Machine-learned estimates follow: all values approximate what the named method would give, and none is a calculation or measurement. Some random noise has been added.

For a system consisting of the Te_Si substitutional defect sitting between the magnesium film and the SiGe (110) surface (remark: an idealized interface), the estimated r2SCAN bulk-to-interface segregation energy is about -1.95 eV.
Within the estimated r2SCAN approximation, the interfacial segregation energy (energy at the preferred interface site, taking the semiconductor interior as zero) for N occupying one Si site at the YRh (relaxed from COD 2310893)/silicon (111) interface (remark: an idealized interface) takes the value about -2.59 eV.
Checked the estimated r2SCAN bulk-to-interface segregation energy for one Zn atom in place of a host Ge atom at the ZrRu/germanium (111) interface (remark: an idealized interface) and got about -1.1 eV.
The value we adopt for the estimated r2SCAN best-site segregation energy (interface minus semiconductor interior) of Mg at a site normally held by Ge where YPt$_3$ meets germanium (001) (remark: an idealized interface) is -0.6 eV.
The estimated r2SCAN value of the segregation energy (energy change on moving the dopant from inside the semiconductor to its most stable interface site) for the titanium digermanide/silicon (111) heterointerface hosting the Hf interstitial (remark: an idealized interface) is -2.4 eV.
Within the estimated r2SCAN approximation, the segregation energy (final minus initial energy as the dopant leaves the semiconductor interior for the best interface site) for gadolinium disilicide on silicon (110) with one Ti atom in an interstitial position at the interface (remark: an idealized interface) takes the value -1.9 eV.
If you need the dopant segregation energy (best interface site relative to the semiconductor interior, negative if the interface is preferred) for an interstitial Li atom where Sc$_{0.9}$Hf$_{0.1}$O$_{1.55}$ meets silicon (001) (remark: an idealized interface; a learned potential made the glass), estimated r2SCAN gives -1.50 eV.
The bulk-to-interface segregation energy obtained with estimated r2SCAN for one Pd atom in an interstitial position at the interface of trivanadium silicide on silicon (110) (remark: an idealized interface) is -1.9 eV.
